ML estimates for materials that may not exist (not calculations).

With ML-r2SCAN+rVV10, we obtain for SnGe3I8 (space group R-3m) a hole mass of 1.2 m_e.
With ML-DD-RSH-CAM, we obtain for an In-for-Sn substitution in HfSnS3 (space group Pnma) (remark: further charges may be stable) a transition level above valence band (+1/0) of 0.7 eV.